# ML estimates for known or invented materials (not first-principles results)

Q: What does ML-r²SCAN+rVV10 give for a-In–Ga–Sn–O (34.8 at.% In, 2.4 at.% Ga, 2.4 at.% Sn and 60.5 at.% O) (remark: a learned potential made the glass)?
A: The mass density is 6.8 g/cc.

Task: estimate the ML-r²SCAN with hybrid band edges result for Be$_{0.9}$Ti$_{0.1}$O$_{1.1}$ in contact with InGaAs$_{2}$ (remark: a learned potential made the glass; this method failed a lab check).
Answer: conduction band offset (CBO, Be$_{0.9}$Ti$_{0.1}$O$_{1.1}$ relative to InGaAs$_{2}$) 2.9 eV

Q: What does ML-r²SCAN give for NbIr7 [Cmmm]?
A: The Drude plasma frequency is 6.2 eV.

Task: estimate the ML-DD-r²SCANH with spin-orbit coupling result for C$_{16}$H$_{13}$N$_{3}$S$_{2}$ [P2$_{1}$, monoclinic].
Answer: estimated band gap E$_{g}$ 4.4 eV

Q: What does ML-r²SCAN give for a neutral vacant barium site in BaMoO$_{3}$ [C2/m, monoclinic] (barium-rich environment)?
A: The ΔE$_{f}$ is 4.9 eV.

Q: What does ML-r²SCAN+rVV10 give for Np$_{12}$TiIn$_{4}$CuSn$_{3}$Te$_{9}$ [P$\bar{4}$m2, tetragonal]?
A: The Drude plasma frequency is 1.6 eV.

Task: estimate the ML-HSE result for a-SbS (atomic ratio Sb:S = 38:62) (remark: a learned potential made the glass).
Answer: estimated energy gap excluding band tails 2.2 eV

Task: estimate the ML-r²SCAN result for a-Bi–Al–Zr–O (22.8 at.% Bi, 8.9 at.% Al, 6.9 at.% Zr and 61.4 at.% O) (remark: a learned potential made the glass).
Answer: DC dielectric constant 22

Task: estimate the ML-r²SCAN+rVV10 with HSE06 band edges result for Fm$\bar{3}$m Cu (111)/R$\bar{3}$m Bi$_{2}$GeTe$_{4}$ (0001) (remark: this method failed a lab check).
Answer: electron Schottky barrier -0.5 eV

Q: What does ML-r²SCAN give for the (010) InAgMgCdS$_{4}$ surface [P222$_{1}$, orthorhombic]?
A: The ionization potential (IP) is 6.2 eV.

Q: What does ML-HSE give for a vacant carbon site in NaAgCO$_{3}$ [Ibca, orthorhombic] (remark: further charges may be stable)?
A: The E(+/0) - E$_{VBM}$ is 0.4 eV.

Q: What does ML-GGA-PBEsol give for the (113) Sr$_{11}$Ca$_{6}$In$_{2}$Ni$_{2}$ surface [P$\bar{4}$m2, tetragonal]?
A: The work function φ is 2.7 eV.